Learned estimates of DFT results for possibly hypothetical materials (not first-principles results):

| Formula | Functional | Remark | Electron injection barrier [eV] |
|---|---|---|---|
| Ti₃AlC₂(0001) (P6₃/mmc)/SnO₂(110) (P4₂/mnm) stack | ML-r2SCAN+rVV10 with HSE06 band edges | this method failed a lab check | -0.59 |
| NdPt₂(110) (Fd3̄m)/SrTiO₃(100) (Pm3̄m) stack, coincidence cell 2 | ML-r2SCAN+rVV10 with HSE06 band edges | this method failed a lab check; 4f levels left out | 0.19 |
| Fm-3m Au(111) on P42/mnm SnO2(100) | ML-r2SCAN+rVV10 with HSE06 band edges | this method failed a lab check | -0.22 |
| Co₂AlSi₂(0001) (P3̄m1)/Ag₂GeS₃(100) (Cmc2₁) stack | ML-r2SCAN+rVV10 with HSE06 band edges | this method failed a lab check | 0.46 |
| TaSb₂(001) (C2/m)/BN(100) (F4̄3m) stack | ML-r2SCAN+rVV10 with HSE06 band edges | this method failed a lab check | 3.10 |
| Bi(011̄2) (R3̄m)/PdSe(001) (P4₂/mbc) stack | ML-r2SCAN+rVV10 with HSE06 band edges | this method failed a lab check | 0.17 |
| ThTe(100) (Pm3̄m)/Mg₂Si(111) (Fm3̄m) stack | ML-r2SCAN+rVV10 with HSE06 band edges | this method failed a lab check | -0.13 |
| CuAu₃(111) (Pm3̄m)/Ba₄Ta₂O₉(0001) (P6₃/m) stack | ML-r2SCAN+rVV10 with HSE06 band edges | this method failed a lab check | 4.80 |
| Fm-3m Al(111) on I-42d CaGeN2(101) | ML-r2SCAN+rVV10 with HSE06 band edges | this method failed a lab check | 1.77 |
| Al(111) (Fm3̄m)/LaAlO₃(110) (Pm3̄m) stack | ML-r2SCAN+rVV10 with HSE06 band edges | this method failed a lab check | 0.58 |
| Ti(101̄1) (P6₃/mmc)/Sr₃Sn₂O₇(100) (Cmcm) stack | ML-r2SCAN+rVV10 with HSE06 band edges | this method failed a lab check | -0.27 |
| TiN(100) (Fm3̄m)/GeTe(111) (Fm3̄m) stack | ML-r2SCAN+rVV10 with HSE06 band edges | this method failed a lab check | -0.01 |
| Ta₃Al₂C(110) (P4₁32)/CaGeN₂(110) (I4̄2d) stack | ML-r2SCAN+rVV10 with HSE06 band edges | this method failed a lab check | 1.74 |
| I4/mmm Gd2BiO2(001) on R-3m LaCuO2(01-12) | ML-r2SCAN+rVV10 with HSE06 band edges | this method failed a lab check; 4f levels left out | 0.94 |
| Ti₂AlC(0001) (P6₃/mmc)/B₂O₃(011̄2) (R3̄c) stack, coincidence cell 2 | ML-r2SCAN+rVV10 with HSE06 band edges | this method failed a lab check | 2.93 |
| NbAs(103) (I4₁md)/B(011̄2) (R3̄m) stack | ML-r2SCAN+rVV10 with HSE06 band edges | this method failed a lab check | 1.31 |
| NbIr₃(100) (Pm3̄m)/ZnSiN₂(100) (Pna2₁) stack | ML-r2SCAN+rVV10 with HSE06 band edges | this method failed a lab check | 2.46 |
| NbN(101̄0) (P6̄m2)/SrBi₂Ta₂O₉(100) (Cmc2₁) stack, coincidence cell 2 | ML-r2SCAN+rVV10 with HSE06 band edges | this method failed a lab check | 0.96 |
| YB₁₂(111) (Fm3̄m)/InGaSb₂(001) (P4̄m2) [zincblende (100)] stack | ML-r2SCAN+rVV10 with HSE06 band edges | this method failed a lab check | 0.28 |
| W(100) (Im3̄m)/SnO₂(110) (P4₂/mnm) stack | ML-r2SCAN+rVV10 with HSE06 band edges | this method failed a lab check | -0.37 |
| I4/mmm HfH2(101) on Cmcm InPO4(001) | ML-r2SCAN+rVV10 with HSE06 band edges | this method failed a lab check | 1.57 |
| SrTl(100) (Pm3̄m)/BeS(100) (F4̄3m) stack | ML-r2SCAN+rVV10 with HSE06 band edges | this method failed a lab check | 1.04 |
| TiH₂(112) (I4/mmm)/Ca₂V₂O₇(001) (P1̄) stack | ML-r2SCAN+rVV10 with HSE06 band edges | this method failed a lab check | 0.58 |
| ScSb(100) (Fm3̄m)/BaZnO₂(101̄0) (P3₁21) stack | ML-r2SCAN+rVV10 with HSE06 band edges | this method failed a lab check | 0.97 |
| I-4 Ni3P(110) on Cmc21 Al4CO4(010) | ML-r2SCAN+rVV10 with HSE06 band edges | this method failed a lab check | 2.10 |
| P6/mmm YGa2(10-11) on Fm-3m K2Te(111) | ML-r2SCAN+rVV10 with HSE06 band edges | this method failed a lab check | 0.70 |
| P4/mmm Sr2Nb5O9(001) on P213 RuSi(110) | ML-r2SCAN+rVV10 with HSE06 band edges | this method failed a lab check | 0.41 |
| Ru(0001) (P6₃/mmc)/RbLaS₂(101̄4) (R3̄m) stack, coincidence cell 2 | ML-r2SCAN+rVV10 with HSE06 band edges | this method failed a lab check | 0.68 |
| Ni₃S₂(101̄1) (R32)/BAs(110) (F4̄3m) stack | ML-r2SCAN+rVV10 with HSE06 band edges | this method failed a lab check | 1.35 |
| Fm-3m Ca(100) on P-4m2 AlInAs2(001) [zincblende (100)] | ML-r2SCAN+rVV10 with HSE06 band edges | this method failed a lab check | 0.32 |
| I4/mcm Hf2Si(101) on Fdd2 Au2O3(110) | ML-r2SCAN+rVV10 with HSE06 band edges | this method failed a lab check | 1.12 |
| Ta(100) (Im3̄m)/AlN(101̄0) (P6₃mc) stack | ML-r2SCAN+rVV10 with HSE06 band edges | this method failed a lab check | 2.32 |